Machine-learning estimates, not calculations

P63/mmc Cd(0001) on P63/mmc NiAs(10-11) was studied in ML-estimated r2SCAN+rVV10, where its W_sep equals 1.67 J/m².
Within ML-estimated r2SCAN+rVV10, Nd(0001) [P63/mmc] covered by CoAl(100) [Pm-3m] is found to have a W_sep of 4.06 J/m².